# Predictions of a model fitted to DFT for known or invented materials (not first-principles results)

- Li4TiRuO6 (C2): ML-r²SCAN average electron effective mass 6.5 m0
- C3H10Cl2As2Pd (Pbcm): ML-r2SCAN+rVV10 average electron effective mass 1.26 m0
- Ga7Bi7Sb2Se40 (Cm): ML-r²SCAN average electron effective mass 0.53 m0
- KCaYCl6 (P-31c): ML-r2SCAN+rVV10 average electron effective mass 7.1 m0
- K3YAc2Te6 (C2/m): ML-r2SCAN+rVV10 average electron effective mass 0.53 m0
- K4SnBr6 (R-3c): ML-r2SCAN+rVV10 average electron effective mass 1.54 m0
- CH10AlFCl2O6P2 (Cmcm): ML-r2SCAN+rVV10 average electron effective mass 0.69 m0
- NaCoMnO4 (Pmmn): ML-r²SCAN average electron effective mass 1.93 m0